Machine-learning estimates, not calculations

Pnma Ni3B(001) on C2/m ZnV2O6(001) by ML-predicted r2SCAN+rVV10 (remark: this method failed a lab check: work of separation) -> work of interfacial separation 1.65 J/m²
film of Pt(110) on Ti(0001) by ML-predicted r2SCAN+rVV10 -> work of interfacial separation 6.48 J/m²
film of tetragonal MoO₂(100) on PaIr₃(110) by ML-predicted r2SCAN+rVV10 -> work of interfacial separation 2.26 J/m²
P-3m1 Sm2O2S(0001) on P63/mmc ScAl3C3(0001) by ML-predicted r2SCAN+rVV10 -> work of interfacial separation 1.47 J/m²
film of Mo₂C(101) on Ti₅Si₄(100) by ML-predicted r2SCAN+rVV10 -> work of interfacial separation 4.53 J/m²
Al(001) on a B₂O₃(011̄1) substrate by ML-predicted r2SCAN+rVV10 (remark: this method failed a lab check: a work of adhesion's change between two substrates) -> work of separation (WoS) 0.21 J/m²
film of Zr₃Ge(100) on Hf(101̄1) by ML-predicted r2SCAN+rVV10 -> work of interfacial separation 3.42 J/m²
film of hexagonal GaN(101̄0) on BaMg₂P₂(101̄1) by ML-predicted r2SCAN+rVV10 -> work of interfacial separation 1.06 J/m²